Machine-learning estimates, not calculations

Calculations on tetragonal WB(001)/cubic LaSe(100) with estimated r²SCAN+rVV10 yield an ideal work of separation (W$_{sep}$) of 2.1 J/m².

Calculations on fcc Au(100)/palmierite-type Ba$_3$P$_2$O$_8$(0001) with estimated r²SCAN+rVV10 (remark: this method failed a lab check: work of separation) yield an ideal work of separation (W$_{sep}$) of 0.5 J/m².

Calculations on cubic ZrN(100)/cubic In$_2$O$_3$(100) with estimated r²SCAN+rVV10 (remark: this method failed a lab check: work of separation) yield an ideal work of separation (W$_{sep}$) of 2 J/m².

With estimated r²SCAN+rVV10, we obtain for cubic KCl(100)/cubic Xe(110) an ideal work of separation (W$_{sep}$) of 0.1 J/m².

Calculations on Pnma GeSe(100) on Pnma SrH2(100) with estimated r²SCAN+rVV10 yield an ideal work of separation (W$_{sep}$) of 0.6 J/m².

With estimated r²SCAN+rVV10, we obtain for Ag(001) on YB-ended YB2(11−21) (aluminium diboride structure) (remark: this method has passed no lab check, and failed one on pairs that react) a separation work of 1.9 J/m².

With estimated r²SCAN+rVV10, we obtain for marcasite-type CuSe$_2$(010)/monoclinic Ga$_4$GeO$_8$(20$\bar{1}$) (remark: this method failed a lab check: work of separation) an ideal work of separation (W$_{sep}$) of 0.3 J/m².

With estimated r²SCAN+rVV10, we obtain for orthorhombic YF$_3$(101)/InSe(0001) (P6$_3$/mmc) an ideal work of separation (W$_{sep}$) of 0.3 J/m².